Estimates from a network trained on simulations for possibly hypothetical materials (not simulated directly).

Cr3 O8 Rb1 (space group Pnma) by ML-r²SCAN+U -> ΔE to next VB (same spin) 0.001 eV
RbCeMnSe3 (space group Cmcm) by ML-r²SCAN+rVV10 -> ΔE to next VB (same spin) 0.000 eV
Ag1 O24 Ti4 V6 (space group P$\bar{1}$) by ML-r2SCAN -> ΔE to next VB (same spin) 0.123 eV
F6 Ga1 Pu1 (space group R$\bar{3}$m) by ML-r2SCAN -> ΔE to next VB (same spin) 0.011 eV
Al1 O6 Os1 Sr2 (space group Fm$\bar{3}$m) by ML-r2SCAN -> ΔE to next VB (same spin) 0.481 eV
Co1 O10 Sc3 Ti2 (space group P2$_1$) by ML-r²SCAN+U -> ΔE to next VB (same spin) 0.008 eV
Mg2 Mn1 O4 Zn1 (space group I$\bar{4}$2m) by ML-r²SCAN+U -> ΔE to next VB (same spin) 0.015 eV
Ca1 Ni1 O5 Si1 (space group C2/c) by ML-r²SCAN+U -> ΔE to next VB (same spin) 0.008 eV